Rough figures, taken from calculations and perturbed at random

{"formula": "SiC", "sg": "F-43m", "case": "-1 state of Sn_Si with a neighbouring V_Si, 3C, unpaired electrons: 1", "xc": "approximate r2SCAN", "remark": "The final single points moved r2SCAN's barrier by -0.13 eV, so it depends on the k-points, or on which electronic state a run finds; At the lowest form or the saddle a carrier is only weakly bound, and spreads over much of the supercell", "migration barrier (in all three dimensions) [eV]": 3.98}